Machine-learning estimates, not calculations

Fm3̄m Pb(111)/P3̄m1 La₂O₃(011̄1) by ML-r2SCAN+rVV10 (remark: this method failed a lab check: work of separation) -> W_sep 0.54 J/m²
Pm3̄n V₃Sn(100)/P2/c ScTaO₄(110) by ML-r2SCAN+rVV10 (remark: this method failed a lab check: work of separation) -> W_sep 1.91 J/m²
R-3m MgAl2Se4(0001) on R-3m Ba3Nb2O8(0001) by ML-r2SCAN+rVV10 -> W_sep 0.22 J/m²
P6₃/mmc CuAlO₂(101̄0)/I4̄ Cu₂ZnSnS₄(100) by ML-r2SCAN+rVV10 -> W_sep 0.82 J/m²
Cmc2₁ MoP₂(111)/P6/mmm NbB₂(101̄1) by ML-r2SCAN+rVV10 -> W_sep 2.29 J/m²
P4/mmm MnGa(001)/P4̄m2 InGaP₂(100) [zincblende (110)] by ML-r2SCAN+rVV10 (remark: this method failed a lab check: work of separation) -> W_sep 2.38 J/m²
C2/m Pt₃Si(101̄)/I4̄2d ZnSiAs₂(110) by ML-r2SCAN+rVV10 (remark: this method failed a lab check: work of separation) -> W_sep 1.95 J/m²
P4₂/mnm SnO₂(100)/P3̄m1 Tm₂O₂S(0001) by ML-r2SCAN+rVV10 -> W_sep 1.39 J/m²
P4/mmm FePt(001) on Pm-3m ZrIr3(100) by ML-r2SCAN+rVV10 -> W_sep 6.83 J/m²
I4₁/amd GdVO₄(100)/R3̄m RbLaS₂(0001) by ML-r2SCAN+rVV10 -> W_sep 0.27 J/m²
Pnma SrRuO₃(010)/Fm3̄m MgSe(100) by ML-r2SCAN+rVV10 (remark: this method failed a lab check: work of separation) -> W_sep 1.62 J/m²
P3̄m1 PtSe₂(0001)/P4₂/mnm MnO₂(100) by ML-r2SCAN+rVV10 (remark: this method failed a lab check: work of separation) -> W_sep 0.43 J/m²
Ce(111) on CaTiO3(100) (orthorhombic perovskite structure) by ML-r2SCAN+rVV10 (remark: this method failed a lab check: a work of adhesion's change between two substrates) -> W_sep 1.99 J/m²
Fm3̄m PtIn₂(111)/P6₃/mcm Sc₅Si₃(0001) by ML-r2SCAN+rVV10 -> W_sep 2.35 J/m²
Fm3̄m Li₂Se(111)/R3̄ ZnGeO₃(0001) by ML-r2SCAN+rVV10 -> W_sep 1.09 J/m²
ReO₃(110) covered by Rh(001) by ML-r2SCAN+rVV10 (remark: this method has passed no lab check, and failed one on pairs that react) -> W_sep 1.38 J/m²
I4/mcm W2B(101) on Fm-3m Ag(111) by ML-r2SCAN+rVV10 -> W_sep 2.78 J/m²
R3̄c Al₂O₃(011̄2)/P3̄m1 BaMg₂P₂(101̄1) by ML-r2SCAN+rVV10 -> W_sep 0.84 J/m²
Pm-3m TiRe(111) on R-3m KErS2(10-14) by ML-r2SCAN+rVV10 (remark: this method failed a lab check: work of separation) -> W_sep 1.49 J/m²
Im-3m W(100) on Pnma Ca2GeO4(100) by ML-r2SCAN+rVV10 (remark: this method failed a lab check: work of separation) -> W_sep 1.22 J/m²
P6/mmm ZrB₂(101̄1)/Amm2 BaTiO₃(010) by ML-r2SCAN+rVV10 (remark: this method failed a lab check: work of separation) -> W_sep 1.64 J/m²
R-3c Fe2O3(0001) on Fm-3m SrCl2(111) by ML-r2SCAN+rVV10 -> W_sep 0.84 J/m²
F-43m AlP(100) on Pca21 Bi2MoO6(100) by ML-r2SCAN+rVV10 -> W_sep 1.66 J/m²
Fm3̄m TaC(100)/Fm3̄m VH₂(110) by ML-r2SCAN+rVV10 -> W_sep 2.43 J/m²